Formula, Space group, Method, Rigidity modulus [GPa]
Sr2LaO3, No. 164, ML-r2SCAN, 63
MgPb2SnPo2Zn2, No. 47, ML-r²SCAN+rVV10, 17
Ti4Bi3Te, No. 194, ML-r2SCAN, 46
Zr3Sc8TiCo4O24, P21, ML-r²SCAN+U, 76